Machine-learning estimates, not calculations

Fm-3m Au(111) on Cmce LaOS(110)
functional: ML-estimated r2SCAN+rVV10
remark: this method failed a lab check: work of separation
work of separation per unit area: 0.82 J/m2